Surrogate-model predictions

cubic TmTl (110)/cubic Si (110) interface
functional: estimated r²SCAN+rVV10
remark: this method failed a lab check: work of separation
work of separation: 2.45 J/m^2

cubic PbTe (110)/monoclinic Lu2Si2O7 (010) interface
functional: estimated r²SCAN+rVV10
work of separation: 0.82 J/m^2

Pna21 ZnCl2(010) on P42/mnm MgF2(110)
functional: estimated r²SCAN+rVV10
work of separation: 0.63 J/m^2

Pm-3m LaMg(110) on R3m NiS(02-21)
functional: estimated r²SCAN+rVV10
work of separation: 3.02 J/m^2

Pt(111) on Ta-ended TaN(10−12) (tungsten carbide structure)
functional: estimated r²SCAN+rVV10
remark: this method has passed no lab check, and failed one on pairs that react
work of separation: 5.62 J/m^2

hexagonal TiB2 (10-12)/cubic LiZn (110) interface
functional: estimated r²SCAN+rVV10
work of separation: 2.71 J/m^2

AgMg (110) on CdF2 (110)
functional: estimated r²SCAN+rVV10
remark: this method failed a lab check: a work of adhesion's change between two substrates
work of separation: 1.98 J/m^2

cubic YRh2 (111)/cubic YIr2 (111) interface
functional: estimated r²SCAN+rVV10
work of separation: 4.95 J/m^2

tetragonal Ti5Si4 (101)/cubic YN (100) interface
functional: estimated r²SCAN+rVV10
remark: this method failed a lab check: work of separation
work of separation: 1.51 J/m^2

Pm-3m ScAl3(110) on I-42d CuAlTe2(110)
functional: estimated r²SCAN+rVV10
remark: this method failed a lab check: work of separation
work of separation: 1.48 J/m^2

cubic BP (110)/orthorhombic NdGaO3 (100) interface
functional: estimated r²SCAN+rVV10
work of separation: 2.1 J/m^2

P213 CoSi(100) on Pm-3m VTc(110)
functional: estimated r²SCAN+rVV10
work of separation: 4.6 J/m^2